crystal  symmetry  functional  predicted band gap [eV]
Y5InTe4P  Cm  ML-HSE06  0.00
AuIrSe2  R-3m, rhombohedral  ML-HSE06  1.45